Properties predicted by machine learning for known or invented materials.

We ran ML-r²SCAN on HgAl$_4$As$_4$S [R3m] (for T = 300 K) and found that its median lifetime (heat carriers) is 9.3 ps.
When GeTe6O13 [P-1] (at 300 K) is calculated with ML-r2SCAN+U, the median lifetime (heat carriers) is 10.6 ps.
We ran ML-r2SCAN+U on Ba$_2$CuRhO$_6$ [I4/m] (for T = 300 K) and found that its median lifetime (heat carriers) is 4.4 ps.
We ran ML-r²SCAN on SrCaYTaO$_6$ [P$\bar{1}$] (for T = 300 K) and found that its median lifetime (heat carriers) is 5.1 ps.
When Cs$_2$LiSb$_4$As$_3$P$_2$ [Pmc2$_1$] (for T = 300 K) is calculated with ML-r2SCAN+rVV10, the median lifetime (heat carriers) is 9.1 ps.
When Zn3Ga2N4 [Pnna] (at 300 K) is calculated with ML-r²SCAN, the median lifetime (heat carriers) is 21.4 ps.
We ran ML-r²SCAN on tin(IV) fluoride (SnF$_4$) [Fdd2] (for T = 300 K) and found that its median lifetime (heat carriers) is 4.2 ps.
We ran ML-r²SCAN on Al$_4$Zn$_3$In$_2$As$_4$N$_4$ [Cm] (for T = 300 K) and found that its median lifetime (heat carriers) is 52 ps.
We ran ML-r²SCAN on SnPb$_3$Au$_4$O$_8$ [Amm2] (for T = 300 K) and found that its median lifetime (heat carriers) is 12.6 ps.
We ran ML-r²SCAN on Tb2OSe2 [P21/c] (at 300 K) and found that its median lifetime (heat carriers) is 13.6 ps.
When Ag3Mg2In3S8 [R-3m] (at 300 K) is calculated with ML-r2SCAN+rVV10, the median lifetime (heat carriers) is 2.65 ps.
We ran ML-r2SCAN+rVV10 on BaCu$_2$GeSe$_4$ [P4$_2$/n] (for T = 300 K) and found that its median lifetime (heat carriers) is 13.3 ps.
When La$_3$FeAlTe$_7$ [P6$_3$] (for T = 300 K) is calculated with ML-r²SCAN, the median lifetime (heat carriers) is 7.8 ps.
When MgCrO4 [C2/m] (at 300 K) is calculated with ML-r²SCAN, the median lifetime (heat carriers) is 1.05 ps.
We ran ML-r2SCAN+rVV10 on SrCaMgSbAs [Cmc2$_1$] (for T = 300 K) and found that its median lifetime (heat carriers) is 12.7 ps.
We ran ML-r²SCAN on silver selenate (Ag$_2$SeO$_4$) [C2/m] (for T = 300 K) and found that its median lifetime (heat carriers) is 1.40 ps.
We ran ML-r2SCAN+rVV10 on MgHgSnSe$_4$ [I$\bar{4}$] (for T = 300 K) and found that its median lifetime (heat carriers) is 27.8 ps.
When SrMnAl$_4$Fe$_3$S$_{11}$ [Pm] (for T = 300 K) is calculated with ML-r²SCAN, the median lifetime (heat carriers) is 5.0 ps.
When monoclinic PrAl₃S₆ [P2₁/m] (T/K = 300) is calculated with ML-r²SCAN, the median lifetime (heat carriers) is 6.7 ps.
We ran ML-r²SCAN on RbSr$_2$AsI$_2$ [R$\bar{3}$m] (for T = 300 K) and found that its median lifetime (heat carriers) is 6.7 ps.
We ran ML-r2SCAN+rVV10 on ordered AgGaTe$_{1.5}$Se$_{0.5}$ [C2] (for T = 300 K) and found that its median lifetime (heat carriers) is 11.7 ps.
When Hg$_3$As$_4$O$_{12}$Br$_2$ [P$\bar{1}$] (for T = 300 K) is calculated with ML-r²SCAN, the median lifetime (heat carriers) is 4.4 ps.
We ran ML-r²SCAN on CsAgSmTaO$_5$ [P4/nmm] (for T = 300 K) and found that its median lifetime (heat carriers) is 7.5 ps.
When Ba$_2$Y(CO$_3$)$_2$F$_3$ [Pbcn] (for T = 300 K) is calculated with ML-r²SCAN, the median lifetime (heat carriers) is 7.3 ps.